Surrogate-model predictions

Pm-3m Ba3SnO(100) on Fm-3m ScAs(100)
functional: ML-r2SCAN+rVV10
interface separation energy: 1.2 J/m²